## SrMnFe2O6 [C2/c], at 300 K
ML-r2SCAN+U results
cutoff frequency for 50% of the phonon heat transport: 63 cm^-1

## NaPbP$_3$O$_9$ [P$\bar{1}$, No. 2]
ML-r²SCAN results
Young's modulus E: 61 GPa